Surrogate-model predictions

Crystal & Functional & Remark & W_sep [J/m^2] \\
\hline
AlB₂ (101̄2) [P6/mmm] on RbH (110) [Fm3̄m] & ML-estimated r2SCAN+rVV10 & this method failed a lab check: work of separation & 0.62 \\
Hf₃Te₂ (001) [I4/mmm] on CaHBr (001) [P4/nmm] & ML-estimated r2SCAN+rVV10 & this method failed a lab check: work of separation & 0.3 \\
Tb (101̄0) [P6₃/mmc] on Ni₂In₃ (101̄0) [P3̄m1] & ML-estimated r2SCAN+rVV10 & - & 3.02 \\
Os(0001) on Ti-ended Ti2SC(0001) (211 MAX structure) & ML-estimated r2SCAN+rVV10 & this method has passed no lab check, and failed one on pairs that react & 5.65 \\
TiSi₂ (021) [Cmcm] on TaSi₂ (101̄1) [P6₄22] & ML-estimated r2SCAN+rVV10 & - & 3.03 \\
V₃B₂ (100) [P4/mbm] on PbClF (001) [P4/nmm] & ML-estimated r2SCAN+rVV10 & this method failed a lab check: work of separation & 1.57 \\
Fm-3m Pd(111) on Cmce CoGe2(111) & ML-estimated r2SCAN+rVV10 & - & 3.29 \\
Cr₃C₂ (001) [Pnma] on HfH₂ (101) [I4/mmm] & ML-estimated r2SCAN+rVV10 & - & 3.4 \\
Fe₃O₄ (110) [Fd3̄m] on InAs (110) [F4̄3m] & ML-estimated r2SCAN+rVV10 & this method failed a lab check: work of separation & 1.03 \\
P4132 Nb3Al2C(100) on I4/m Ti5Se4(110) & ML-estimated r2SCAN+rVV10 & - & 2.16 \\
Cu (100) [Fm3̄m] on SrMg₂As₂ (0001) [P3̄m1] & ML-estimated r2SCAN+rVV10 & this method failed a lab check: work of separation & 1.46 \\
Hf₅Si₃ (101̄0) [P6₃/mcm] on VIr₃ (110) [Pm3̄m] & ML-estimated r2SCAN+rVV10 & - & 5.77 \\
ZnSe (110) [F4̄3m] on PbZrO₃ (100) [Pbam] & ML-estimated r2SCAN+rVV10 & - & 0.66 \\
R-3m Sb(0001) on Pnma PtGe(001) & ML-estimated r2SCAN+rVV10 & - & 0.77 \\
Pm-3n Nb3Ge(100) on P4/nmm SmSF(001) & ML-estimated r2SCAN+rVV10 & this method failed a lab check: work of separation & 2.02 \\
Li (110) in contact with Mo₂N (101) (anti-anatase type) & ML-estimated r2SCAN+rVV10 & this method has passed no lab check, and failed one on pairs that react & 2.51 \\